These calculated values have been blurred a little, so none is exact

Within approximate HSE, the F<sub>O</sub>–Hf<sub>La</sub> complex in hexagonal La<sub>2</sub>O<sub>3</sub> is found to have a transition level above valence band (+2/+1) of 5.11 eV.
Within approximate HSE, the In<sub>Cd</sub>–H<sub>i</sub> complex in CdTe is found to have a transition level above valence band (+2/0) of 0.41 eV.
The Be<sub>Al</sub>–V<sub>As</sub> complex in AlAs was studied in approximate HSE, where its transition level above valence band (0/-1) equals 1.78 eV.
The Cl<sub>O</sub>–V<sub>O</sub> complex in monoclinic ZrO<sub>2</sub> (space group P2<sub>1</sub>/c, monoclinic) was studied in approximate HSE, where its transition level above valence band (0/-1) equals 4.88 eV.
Within approximate HSE, the Mg<sub>Ga</sub>–Zn<sub>Ga</sub> complex in monoclinic Ga<sub>2</sub>O<sub>3</sub> (remark: the host may rearrange around Mg_Ga–Zn_Ga(+1)) is found to have a transition level above valence band (+1/0) of 1.11 eV.
The Sn<sub>Ge</sub>–V<sub>Ge</sub> complex in Ge was studied in approximate HSE, where its transition level above valence band (-1/-2) equals 1.04 eV.
Within approximate HSE, Al on Si's site next to N on Si's site in diamond cubic Si (space group Fd-3m) is found to have a transition level above valence band (0/-1) of 1.15 eV.
Within approximate HSE, the Be<sub>Ga</sub>–Cu<sub>Ga</sub> complex in GaAs is found to have a transition level above valence band (-2/-3) of 0.59 eV.
Within approximate HSE, the Mg<sub>Al</sub>–V<sub>Al</sub> complex in sapphire (Al<sub>2</sub>O<sub>3</sub>) (remark: Mg_Al–v_Al(+1) can rearrange into a lower defect; the host may rearrange around Mg_Al–v_Al(+1); Mg_Al–v_Al(0) can rearrange into a lower defect; Mg_Al–v_Al can rearrange into a lower defect) is found to have a transition level above valence band (+1/0) of 0.97 eV.
Within approximate HSE, the C<sub>N</sub>–Hf<sub>Si</sub> complex in β-Si<sub>3</sub>N<sub>4</sub> is found to have a transition level above valence band (+1/0) of 1.19 eV.
The N<sub>O</sub>–Sn<sub>Hf</sub> complex in monoclinic HfO<sub>2</sub> was studied in approximate HSE (remark: the host may rearrange around N_O–Sn_Hf(+5)), where its transition level above valence band (+5/+4) equals 0.37 eV.
Within approximate HSE, vanadium (V, which isn't a vacancy) on Si's site next to interstitial H in 4H-SiC (space group P63mc) is found to have a transition level above valence band (0/-1) of 2.16 eV.
Al on Ge's site next to As on Ge's site in rutile GeO2 (space group P42/mnm) was studied in approximate HSE (remark: at or just beyond a band edge in HSE06), where its transition level above valence band (0/-2) equals 3.75 eV.
Within approximate HSE, the N<sub>B</sub>–N<sub>B</sub> complex in h-BN (space group P6<sub>3</sub>/mmc, hexagonal) is found to have a transition level above valence band (+1/0) of 1.57 eV.
The V<sub>O</sub>–V<sub>O</sub> complex in InGaZnO<sub>4</sub> (space group P2/m, monoclinic) (ordered arrangement of the alloy atoms) was studied in approximate HSE, where its transition level above valence band (+2/0) equals 2.44 eV.
Within approximate HSE, the Hf<sub>Si</sub>–Na<sub>i</sub> complex in α-quartz SiO<sub>2</sub> (space group P3<sub>2</sub>21, trigonal) (remark: the host may rearrange around Hf_Si–Na_i(-1)) is found to have a transition level above valence band (+1/-1) of 6.27 eV.
The C<sub>S</sub>–O<sub>S</sub> complex in tungstenite (WS<sub>2</sub>) (space group P6<sub>3</sub>/mmc, hexagonal) was studied in approximate HSE (remark: C_S–O_S(-1) has its parts in two layers), where its transition level above valence band (-1/-2) equals 1.32 eV.
Within approximate HSE, the Y<sub>Al</sub>–Y<sub>Al</sub> complex in AlN is found to have a transition level above valence band (+1/0) of -0.08 eV.
The F<sub>O</sub>–Zr<sub>Sc</sub> complex in cubic Sc<sub>2</sub>O<sub>3</sub> (space group Ia-3, cubic) was studied in approximate HSE, where its transition level above valence band (+1/0) equals 4.7 eV.
Within approximate HSE, the F<sub>i</sub>–F<sub>i</sub> complex in zinc-blende SiGe (ordered arrangement of the alloy atoms) (remark: F_i–F_i(0) can rearrange into a lower defect; at or just beyond a band edge in HSE06) is found to have a transition level above valence band (0/-2) of 0.62 eV.
Within approximate HSE, the Ag<sub>Zn</sub>–Li<sub>Zn</sub> complex in ZnO is found to have a transition level above valence band (0/-1) of 1.03 eV.